Estimates, from a fitted model

# ML-estimated bandgap [electronvolts]; ML-estimated melting temperature [K]; ML-estimated bulk modulus [gigapascals]; ML-estimated highest optical phonon frequency [cm⁻¹]; ML-estimated heat of formation [eV/atom]
BiLa2OP2 is 0.32 1551 70 474 -1.82
SnH5CCl2.04Br0.96N2 (Amm2) is 3.06 451 11 3003 -0.47
RbPr0.06Sm0.94GeSe4 (P212121) is 2.18 1184 22 291 -1.31
Br3Ca2Fe2Nb3O14 is 1.94 1381 71 842 -2.25
Cl9Cs4K5 is 8.22 935 17 149 -2.28
CsAg2TeS1.8Se4.2 is 1.78 739 19 369 -0.30
Ho0.9Lu0.1H3 is 2.41 1371 90 1596 -0.63
Al3As7Ba3K6 is 1.22 1242 26 361 -0.85
Br2O2SZn is 4.46 578 16 971 -1.15
Al2GeSe6Sr is 2.51 1179 37 398 -1.12
Ca0.8Mg0.2Au2O4 is 2.15 1462 120 647 -1.19
Ba0.03Sr0.97CoAs2O7 is 3.16 1414 68 946 -1.92
Fe3LuO12Rh4 is 1.23 1674 210 668 -1.63
As2NdPSnZn is 0.59 1251 68 311 -0.67
Ba5.4Al4Cu0.6B14O33 is 3.02 1369 60 1547 -2.96
LiAl0.75B0.25H4 is 5.60 514 16 2156 -0.23
HfCs2Br6 is 4.20 1123 13 216 -1.98
In0.96Ga0.04P (F-43m) is 1.42 1265 69 330 -0.35
NaSe3YbZn is 1.95 1333 39 227 -1.45
Os3Sn2Se2 is 0.49 1557 120 283 -0.13
NaPS10Ta2 is 1.95 984 21 630 -0.77
Ga2O9Sr3Te is 3.99 1867 160 778 -2.52
Cs2SiP2Se6 (P21/c) is 2.16 795 14 551 -0.72
CdIn2Ge2Se4S2 is 1.76 957 38 320 -0.52
Ce9CdAg3Ge3S22 is 2.32 1588 64 404 -1.65
C2GdKO6 (P-1) is 6.02 1270 61 1476 -2.38
La2Te5Zr is 0.37 1763 55 187 -1.53
GdNi4B3O10 is 4.00 1686 170 1279 -2.24
Bi1.13Sb0.87Se3 is 0.81 947 36 203 -0.27
Ga2Li2Se6Si (Cc) is 3.09 1066 35 460 -0.94
As3Ca3CsMn is 0.93 1537 34 299 -1.04
Ce3WO7 is 1.96 2226 120 748 -3.38